KMgIrCl6 (P312) | ML-r2SCAN+U+rVV10 shifted to the HSE06 gap | long-wavelength birefringence 0.031
DySb4ScY2 (P2/m) | ML-r2SCAN+rVV10 | imaginary dielectric function ε2 (interband only) at 1.5 eV 15.6
GdCuGe3 (I4mm) | ML-r²SCAN | largest sphere-integrated spin magnetic moment 7.06 μ_B
GeRuSr (P-62m) | ML-r²SCAN | minimum plasma frequency 1.40 eV